ML estimates for known or invented materials (not calculations):

When ML BiOBr on a NiTe2 electrode is calculated with ML-r2SCAN+rVV10 with HSE06 band edges (remark: this method failed a lab check), the electron barrier height is -0.15 eV. When ML WSe2 on a W (110) electrode is calculated with ML-r2SCAN+rVV10 with HSE06 band edges (remark: this method failed a lab check), the electron barrier height is 0.77 eV. We ran ML-r2SCAN+rVV10 with HSE06 band edges on ML SnS2 on a Ti3C2Cl2 electrode (remark: this method failed a lab check) and found that its electron barrier height is 0.25 eV. We ran ML-r2SCAN+rVV10 with HSE06 band edges on ML ZrNCl on a ZrSiSe electrode (remark: this method failed a lab check) and found that its electron barrier height is 0.37 eV. We ran ML-r2SCAN+rVV10 with HSE06 band edges on ML antimonene on a Td-WTe2 electrode (remark: this method failed a lab check) and found that its electron barrier height is 1.32 eV. We ran ML-r2SCAN+rVV10 with HSE06 band edges on ML WSSe (S side down) on an Ag (100) electrode (remark: this method failed a lab check) and found that its electron barrier height is 0.39 eV. We ran ML-r2SCAN+rVV10 with HSE06 band edges on monolayer MoSi2N4 on NbS2 (remark: this method failed a lab check) and found that its electron barrier height is 2.00 eV. We ran ML-r2SCAN+rVV10 with HSE06 band edges on ML WS2 on an In (101) electrode (remark: this method failed a lab check) and found that its electron barrier height is 0.35 eV. When ML SnO on an Au (110) electrode is calculated with ML-r2SCAN+rVV10 with HSE06 band edges (remark: this method failed a lab check), the electron barrier height is 1.60 eV. When ML WS2 on a TiSe2 electrode is calculated with ML-r2SCAN+rVV10 with HSE06 band edges (remark: this method failed a lab check), the electron barrier height is 1.60 eV. We ran ML-r2SCAN+rVV10 with HSE06 band edges on monolayer MoS2 on Sb(0001) (remark: this method failed a lab check) and found that its electron barrier height is 0.21 eV. When ML GeS on a Nb2CS2 electrode is calculated with ML-r2SCAN+rVV10 with HSE06 band edges (remark: this method failed a lab check), the electron barrier height is 2.15 eV. When monolayer WSe2 on TiC(100) is calculated with ML-r2SCAN+rVV10 with HSE06 band edges (remark: this method failed a lab check), the electron barrier height is 0.99 eV. When ML BiOCl on an Y (0001) electrode is calculated with ML-r2SCAN+rVV10 with HSE06 band edges (remark: this method failed a lab check), the electron barrier height is 0.33 eV. When ML PtSe2 on a Ti (10-10) electrode is calculated with ML-r2SCAN+rVV10 with HSE06 band edges (remark: this method failed a lab check), the electron barrier height is 1.77 eV. We ran ML-r2SCAN+rVV10 with HSE06 band edges on ML Bi2Te3 on a WSi2 (110) electrode (remark: this method failed a lab check) and found that its electron barrier height is -0.69 eV. When ML GaS on an Ag (110) electrode is calculated with ML-r2SCAN+rVV10 with HSE06 band edges (remark: this method failed a lab check), the electron barrier height is 0.39 eV. When ML PdS2 on a Bi (01-12) electrode is calculated with ML-r2SCAN+rVV10 with HSE06 band edges (remark: this method failed a lab check), the electron barrier height is 0.46 eV. When ML arsenene on an Ir (111) electrode is calculated with ML-r2SCAN+rVV10 with HSE06 band edges (remark: this method failed a lab check), the electron barrier height is 0.90 eV. We ran ML-r2SCAN+rVV10 with HSE06 band edges on ML ZrNCl on a Sn (101) electrode (remark: this method failed a lab check) and found that its electron barrier height is 0.18 eV. We ran ML-r2SCAN+rVV10 with HSE06 band edges on ML PdSe2 on a Sc (0001) electrode (remark: this method failed a lab check) and found that its electron barrier height is 1.14 eV. When ML α-In2Se3 (tetrahedral In down) on an Ir (100) electrode is calculated with ML-r2SCAN+rVV10 with HSE06 band edges (remark: this method failed a lab check), the electron barrier height is 0.12 eV. We ran ML-r2SCAN+rVV10 with HSE06 band edges on ML MoSSe (Se side down) on a Cd (10-10) electrode (remark: this method failed a lab check) and found that its electron barrier height is 0.68 eV. We ran ML-r2SCAN+rVV10 with HSE06 band edges on ML WSSe (Se side down) on a Ta (110) electrode (remark: this method failed a lab check) and found that its electron barrier height is 0.94 eV.